Estimated by a model fitted to DFT

[estimated HSE06] MgO, complex formed by scandium at the magnesium position and nitrogen in an interstitial position: E_bind for neutral defects (energy released on pairing) = 4.06 eV
[estimated HSE06] monoclinic ZrO2, complex formed by tungsten at the zirconium position and sodium in an interstitial position: E_bind for W_Zr[−1] + Na_i[−1] → (W_Zr–Na_i)[−2] (energy released on pairing) = 0.54 eV
[ML-HSE06] zinc-blende ZnS, complex formed by molybdenum at the zinc position and potassium in an interstitial position: E_bind for Mo_Zn[+2] + K_i[+1] → (Mo_Zn–K_i)[+3] (energy released on pairing) = -0.74 eV
[estimated HSE06] h-BN (space group P6_3/mmc), complex formed by the nitrogen vacancy and fluorine in an interstitial position: E_bind for V_N[+1] + F_i[−1] → (V_N–F_i)[0] (energy released on pairing) = 3.56 eV
[estimated HSE06] Si, complex formed by zirconium on a lattice site and manganese in an interstitial position: E_bind for Zr_Si[0] + Mn_i[+1] → (Zr_Si–Mn_i)[+1] (energy released on pairing) = 0.46 eV
[ML-HSE06] rutile GeO2 (space group P4_2/mnm), complex formed by carbon at the oxygen position and silicon at the germanium position: E_bind for C_O[+6] + Si_Ge[0] → (C_O–Si_Ge)[+6] (energy released on pairing) = 0.42 eV
[estimated HSE06] GaN, complex formed by barium at the gallium position and iron in an interstitial position: E_bind for Ba_Ga[0] + Fe_i[+1] → (Ba_Ga–Fe_i)[+1] (energy released on pairing) = 1.34 eV
[ML-HSE06] α-quartz SiO2 (space group P3221), Lu on Si's site next to interstitial C: E_bind for Lu_Si[−1] + C_i[0] → (Lu_Si–C_i)[−1] (energy released on pairing) = 0.9 eV
[surrogate HSE06] ordered Hf0.5Zr0.5O2 (space group Pc), complex formed by lithium at the zirconium position and cobalt in an interstitial position, ordered mixed crystal: E_bind for Li_Zr[−3] + Co_i[+2] → (Li_Zr–Co_i)[−1] (energy released on pairing) = 2.2 eV
[surrogate HSE06] HfO2 (space group Pca2_1), complex formed by nitrogen at the oxygen position and the oxygen vacancy: E_bind for neutral defects (energy released on pairing) = 2.37 eV
[ML-HSE06] beta-Ga2O3, complex formed by tellurium at the oxygen position and a gallium self-interstitial: E_bind for neutral defects (energy released on pairing) = 0.47 eV
[ML-HSE06] rutile TiO2 (space group P4_2/mnm), complex formed by fluorine at the oxygen position and silicon at the oxygen position: E_bind for F_O[+1] + Si_O[+4] → (F_O–Si_O)[+5] (energy released on pairing) = 0.12 eV